Predictions of a model fitted to DFT (not simulated directly)

A (010) slab of PO(SO4) (Cc) was studied in ML-r2SCAN+U+rVV10, where its ionisation energy equals 9.07 eV.
YIn3 deposited on 4H-SiC(000-1) was studied in ML-r2SCAN with HSE06 band edges (remark: this method failed a lab check), where its Schottky barrier to the conduction band equals 2.31 eV.
Within ML-r²SCAN, Cs3Ta2PdO8F (P4/mmm) is found to have an elastic shear modulus of 78 GPa.
Ca2Ag3F8 (C2/m) was studied in ML-r²SCAN, where its plasma frequency equals 0.55 eV.